Machine-learned estimates follow: all values approximate what the named method would give, and none is a calculation or measurement. Some random noise has been added.

With surrogate HSE06 hybrid DFT, the interstitial trapping energy (energy before capture minus energy after, neutral charge states throughout) for the defect in germanium (Ge) made by adding a single vanadium interstitial to a vacant site bordered by one Se in substitutional positions is 3.0 eV.
Modelling Zr at an interstitial site at the plane of contact between Bi (arsenic type) and Si(111) (remark: an idealized interface) with surrogate r2SCAN meta-GGA, one finds that the dopant segregation energy (positive if the dopant prefers the semiconductor interior to every interface site) is about -1.5 eV.
Surrogate HSE06 hybrid DFT | a gold–sulfur defect pair (Au_{i}–S_{i}) in cubic BAs | binding energy of the complex (neutral defects, positive if bound) | 1.81 eV
For the interfacial work of separation (both surfaces relaxed, impurity retained by the one that binds it more strongly) for Rh(001) bonded to SnO$_{2}$(110) with 3.5e14 Ti atoms per square centimetre in between (remark: this method failed a lab check: a work of adhesion's change between two substrates), the surrogate r²SCAN+rVV10 value is 2.28 J/m^2.
